TiAl3 on BeTe(001); ML-r2SCAN; interface energy per unit area: 1.05 J/m²